A fitted model's guesses for possibly hypothetical materials (not first-principles results).

| Formula | Space group | Case | Theory | Remark | Result |
|---|---|---|---|---|---|
| P-3m1 Cs2PtC2(10-10)/R-3m RbTmO2(10-14) | - | - | ML-r2SCAN+rVV10 | this method failed a lab check | work per unit area to separate the interface into two free surfaces 0.30 J m-2 |
| monoclinic Y5W2O12 | C2, #5 | Y diffusion via vacancies, ion charge: 3, path: the easiest | ML-HSE06 on a learned potential's paths | - | barrier height for migration 2.85 eV |